In place of calculations or measurements, all entries below give a machine-learned model's estimate of what the named method would yield. Some random noise has been added.

Note on B on the Si sublattice at the buried interface of RhSn2 (relaxed from COD 1523795)-covered Si(001) (remark: an idealized interface): segregation energy (best interface site versus semiconductor bulk, negative values favour pile-up) with ML-estimated r2SCAN is -1.1 eV.
ML-estimated r2SCAN interface segregation energy (referenced to the dopant inside the semiconductor, negative if the best interface site attracts it) for substitutional Zn on the Si site at the plane of contact between NbGe2 and Si(111) (remark: an idealized interface): -1.8 eV.
ML-estimated r2SCAN predicts the best-site segregation energy (interface minus semiconductor interior) for the Hf_i defect at the interface that SiGe(001) forms with YGe (CrB type) (remark: an idealized interface) to be -1.81 eV.
Within the ML-estimated r2SCAN approximation, the segregation energy per atom (most stable interface position minus a position inside the semiconductor) for the Li_i defect located at the Ge(001)/Lu3Si5 boundary (remark: an idealized interface) takes the value -0.6 eV.
The ML-estimated r2SCAN data give the segregation energy (energy change on moving the dopant from inside the semiconductor to its most stable interface site) for an extra Mo atom between lattice sites placed at the V5Si3-on-SiGe(110) interface (remark: an idealized interface) as -3.04 eV.
According to ML-estimated r2SCAN, the segregation energy per dopant atom for the As-on-Ge substitution at an interface site in the Ti/Ge(001) stack (remark: an idealized interface) equals about -2.2 eV.
Based on ML-estimated r2SCAN, the bulk-to-interface transfer energy (dopant energy at the best interface site minus that in the semiconductor) for the Sb/Ge(001) heterointerface hosting interstitial W (remark: an idealized interface) is estimated at -1.8 eV.
In the ML-estimated r2SCAN description of an interstitial Zr atom at the junction of Zr5Si3 and Si(111) (remark: an idealized interface), the segregation energy per atom (most stable interface position minus a position inside the semiconductor) is -2.0 eV.
The ML-estimated r2SCAN segregation energy (best interface site versus semiconductor bulk, negative values favour pile-up) for Bi occupying one Ge site at the FeGe/Ge(001) interface (remark: an idealized interface) is about -1.4 eV.
The entry for a single Sn atom replacing Si at the Si(001) face beneath a layer of Hf (remark: an idealized interface) records the ML-estimated r2SCAN best-site segregation energy (interface minus semiconductor interior) as -0.3 eV.
